| compound | method | remark | electron barrier [eV] |
|---|---|---|---|
| Fm-3m NbN (100)/P-3m1 Pd3P2S8 (0001) | ML-r2SCAN+rVV10 with HSE06 band edges | this method failed a lab check | 0.69 |